Q: What does ML-r²SCAN give for a Cs₂ZrSb₂(130) slab (Ibam)?
A: The surface energy is 0.16 J/m2.

Task: estimate the ML-r2SCAN+U result for Mn₂CrPO₆ (R3).
Answer: hole mass 5.1 m_e

Q: What does ML-r²SCAN give for a SnTa₂O₆(010) slab (Cmmm)?
A: The surface energy is 0.34 J/m2.

Task: estimate the ML-r2SCAN+rVV10 with HSE06 band edges result for Cd(0001) deposited on orthorhombic perovskite-type CaSnO₃(001).
Answer: electron barrier 0.65 eV

Q: What does ML-HSE give for a RuGa₂(111) slab (Fddd) (from the bulk band edges)?
A: The ionization energy is 4.09 eV.

Task: estimate the ML-r2SCAN+rVV10 result for Ba3CaS4 (P4/mmm).
Answer: mean electron effective mass 0.47 m_e

Task: estimate the ML-r2SCAN+rVV10 result for Pd(111) on N-ended Ti3AlN(001) (antiperovskite structure) (remark: this method failed a lab check).
Answer: work of separation 4.10 J/m²

Task: estimate the ML-r2SCAN+rVV10 with HSE06 band edges result for Hf(0001) deposited on scheelite-type CaMoO₄(112).
Answer: electron barrier 0.55 eV

Task: estimate the ML-r2SCAN+rVV10 result for I4/mmm Sm2O2Te(102) on Pm-3m LaB6(111) (remark: this method failed a lab check).
Answer: work of separation 0.98 J/m²

Task: estimate the ML-HSE06 with spin-orbit coupling where it matters, averaged at 300 K, over all directions result for SrCuScTe₃ (Cmcm) (carriers: both).
Answer: mean hole mass in HSE06 0.36 mₑ

Q: What does ML-r²SCAN give for Ta₃ZnN (Cmcm)?
A: The shear modulus is 110 GPa.

Task: estimate the ML-r²SCAN result for a LaAg₆Sn₄(112) slab (I4/mmm).
Answer: surface energy 0.66 J/m2